Machine-learning estimates, not calculations

Compound & Theory & Remark & Work of separation (WoS) [J/m²] \\
\hline
SnO$_2$ (110) covered by FeNi$_3$ (110) & ML-predicted r²SCAN+rVV10 & this method failed a lab check: work of separation & 1.94 \\